Output of a DFT surrogate for known or invented materials (not first-principles results)

ML-r2SCAN run on monoclinic As1 F1 Mo1 in P21 finished: elastic constant (C12) = 49 GPa
ML-r2SCAN+rVV10 run on tetragonal Rb1 Sb1 Sn1 in P4/nmm finished: least unscreened plasma energy over polarisations = 0.40 eV
ML-r2SCAN run on monoclinic Al1 Mn4 Si1 in C2/m finished: elastic constant (C11) = 195 GPa
ML-r2SCAN run on monoclinic B8 Fe1 V11 in P2/m finished: resistivity times mean free path along best axis = 16.6 ×10⁻¹⁶ Ω m²
ML-r2SCAN+rVV10 run on film of cubic ZrC(100) on fcc Au(110) finished: contact potential = -0.98 eV
ML-r2SCAN+rVV10 shifted to the HSE06 gap run on C15H11Cl3O3 in Cc finished: onset of direct absorption at 10 per μm = 4.37 eV
ML-r2SCAN+rVV10 run on tetragonal Br2 Ge1 H4 Rb2 in I4/mmm finished: distance to the next valence band = 1.312 eV
ML-r2SCAN+rVV10 run on monoclinic I4 Pb1 Sn1 in C2/m, at 300 K finished: isochoric heat capacity = 0.98 MJ/(m³ K)